| formula | functional | remark | result |
|---|---|---|---|
| melt-quenched amorphous Se-Ge-Sb-Si (23 at.% Ge, 16 at.% Sb and 11 at.% Si, balance Se) | ML-HSE | a learned potential made the glass | estimated gap without tail states 1.84 eV |
| melt-quenched amorphous Sr30.3Ge14.3O48.8N6.7 | ML-r²SCAN | a learned potential made the glass | estimated gap with tail states 2.73 eV |
| melt-quenched amorphous S-Te-Si (27 at.% Te and 7 at.% Si, balance S) | ML-r2SCAN+D3 | a learned potential made the glass | estimated gap without tail states 1.44 eV |
| melt-quenched amorphous Te-Sb (38 at.% Sb, balance Te) | ML-HSE | a learned potential made the glass | estimated gap without tail states 1.18 eV |
| melt-quenched amorphous Si30Y7O47.9N15.1 | ML-HSE | a learned potential made the glass | estimated gap with tail states 4.72 eV |
| melt-quenched amorphous Si-Y-Zr-O (cation ratio Si:Y:Zr = 81:14:5) | ML-HSE | a learned potential made the glass | estimated gap with tail states 5.83 eV |
| amorphous Al43Mg31Ti16Sb10 oxide | ML-r²SCAN | a learned potential made the glass | estimated gap with tail states 3.30 eV |
| melt-quenched amorphous Te-Se-As (33 at.% Se and 18 at.% As, balance Te) | ML-HSE | a learned potential made the glass | estimated gap without tail states 1.44 eV |
| melt-quenched amorphous Ti17.7Si17O56.8N8.5 | ML-HSE | a learned potential made the glass | estimated gap with tail states 3.38 eV |
| melt-quenched amorphous Se-Ge-Te-Sb (24 at.% Ge, 21 at.% Te and 18 at.% Sb, balance Se) | ML-r2SCAN+D3 | a learned potential made the glass | estimated gap without tail states 1.29 eV |
| melt-quenched amorphous silicon aluminum oxide (Si0.66Al0.34O1.83) | ML-HSE | a learned potential made the glass | estimated gap with tail states 5.90 eV |
| melt-quenched amorphous Sb-Te-Se-Mg (28 at.% Te, 22 at.% Se and 7 at.% Mg, balance Sb) | ML-r2SCAN+D3 | a learned potential made the glass | estimated gap without tail states 1.20 eV |
| amorphous Al58Te33Sc9 oxynitride with 30% N | ML-HSE | a learned potential made the glass | estimated gap with tail states 3.15 eV |
| melt-quenched amorphous germanium strontium oxide (Ge0.54Sr0.46O1.54) | ML-r²SCAN | a learned potential made the glass | estimated gap with tail states 3.64 eV |
| melt-quenched amorphous Si25.9Y10Al2.7O42.3N19 | ML-HSE | a learned potential made the glass | estimated gap with tail states 4.59 eV |
| amorphous As56La44 oxide | ML-HSE | a learned potential made the glass | estimated gap with tail states 4.94 eV |
| melt-quenched amorphous silicon aluminum tantalum oxide (Si0.46Al0.36Ta0.18O1.91) | ML-HSE | a learned potential made the glass | estimated gap with tail states 5.03 eV |
| amorphous Mg53Si47 oxynitride with 22% N | ML-r²SCAN | a learned potential made the glass | estimated gap with tail states 3.34 eV |
| amorphous Ta54Al33As13 oxide | ML-r²SCAN | a learned potential made the glass | estimated gap with tail states 3.65 eV |
| melt-quenched amorphous Si-Al-O (cation ratio Si:Al = 81:19) | ML-HSE | a learned potential made the glass | estimated gap with tail states 6.12 eV |
| melt-quenched amorphous Te-Ga-S-Se (23 at.% Ga, 16 at.% S and 12 at.% Se, balance Te) | ML-r2SCAN+D3 | a learned potential made the glass | estimated gap without tail states 1.07 eV |
| melt-quenched amorphous yttrium silicon aluminum oxide (Y0.6Si0.33Al0.07O1.665) | ML-HSE | a learned potential made the glass | estimated gap with tail states 5.49 eV |
| amorphous Si56Al23Ta21 oxide | ML-r²SCAN | a learned potential made the glass | estimated gap with tail states 3.79 eV |
| melt-quenched amorphous Se-Te-Ge-P (29 at.% Te, 8 at.% Ge and 7 at.% P, balance Se) | ML-HSE | a learned potential made the glass | estimated gap without tail states 1.72 eV |